Surrogate-model predictions for materials that may not exist

With ML-r2SCAN+U, we obtain for CaVAs₄O₁₂ (No. 31) a bulk modulus K of 73 GPa.